Predictions of a model fitted to DFT for real and hypothetical materials (not calculations)

rhombohedral Rb2Pd(ClO3)6 [No. 148], T = 300 K by ML-r²SCAN => phonon frequency below which 50% of the heat is carried 32 1/cm
monoclinic BiCuHfS4 [No. 14], T = 300 K by ML-r²SCAN => phonon frequency below which 50% of the heat is carried 28 1/cm
monoclinic BaEr2Zn5CdO10 [No. 8], T = 300 K by ML-r²SCAN => phonon frequency below which 50% of the heat is carried 49 1/cm
triclinic La2ScF9 [No. 1], T = 300 K by ML-r²SCAN => phonon frequency below which 50% of the heat is carried 45 1/cm
triclinic Nd24C2O35 [No. 2], T = 300 K by ML-r²SCAN => phonon frequency below which 50% of the heat is carried 42 1/cm
Bi2S3O9 [P63/m], at 300 K by ML-r²SCAN => phonon frequency below which 50% of the heat is carried 29 1/cm
monoclinic Tb2HgO4 [No. 12], T = 300 K by ML-r²SCAN => phonon frequency below which 50% of the heat is carried 43 1/cm
SrZn2Sb2 [P4/n], at 300 K by ML-r2SCAN+rVV10 => phonon frequency below which 50% of the heat is carried 34 1/cm
trigonal Ba6PdRu2O12Cl2 [No. 164], T = 300 K by ML-r²SCAN => phonon frequency below which 50% of the heat is carried 44 1/cm
monoclinic La4CrMoO8 [No. 12], T = 300 K by ML-r2SCAN+U => phonon frequency below which 50% of the heat is carried 55 1/cm
YAu2(SO4)4 [C2/m], at 300 K by ML-r²SCAN => phonon frequency below which 50% of the heat is carried 47 1/cm
tetragonal Cu2BeSiTe4 [No. 121], T = 300 K by ML-r2SCAN+rVV10 => phonon frequency below which 50% of the heat is carried 41 1/cm
rhombohedral Sn3S(PO4)6 [No. 146], T = 300 K by ML-r²SCAN => phonon frequency below which 50% of the heat is carried 50 1/cm
orthorhombic SbOF3 [No. 39], T = 300 K by ML-r2SCAN+rVV10 => phonon frequency below which 50% of the heat is carried 52 1/cm
orthorhombic BiSiTe3 [No. 59], T = 300 K by ML-r²SCAN => phonon frequency below which 50% of the heat is carried 26 1/cm
monoclinic Ba7SrMn4O12 [No. 6], T = 300 K by ML-r2SCAN+U => phonon frequency below which 50% of the heat is carried 40 1/cm
monoclinic Hf7TeO16 [No. 4], T = 300 K by ML-r²SCAN => phonon frequency below which 50% of the heat is carried 56 1/cm
Cs4CuAu3Ge4S16 [Cmmm], at 300 K by ML-r²SCAN => phonon frequency below which 50% of the heat is carried 21 1/cm
monoclinic Mg2CoNiF8 [No. 14], T = 300 K by ML-r2SCAN+U => phonon frequency below which 50% of the heat is carried 84 1/cm
rhombohedral Ca2ScAsO6 [No. 146], T = 300 K by ML-r2SCAN+U => phonon frequency below which 50% of the heat is carried 89 1/cm
tetragonal HfNbVO6 [No. 102], T = 300 K by ML-r2SCAN+U => phonon frequency below which 50% of the heat is carried 71 1/cm
MoB12C2 [Cm], at 300 K by ML-r²SCAN => phonon frequency below which 50% of the heat is carried 142 1/cm
monoclinic Na2HgSiSe2S2 [No. 4], T = 300 K by ML-r²SCAN => phonon frequency below which 50% of the heat is carried 23 1/cm
monoclinic Sr2Li2ZrSe5 [No. 12], T = 300 K by ML-r²SCAN => phonon frequency below which 50% of the heat is carried 48 1/cm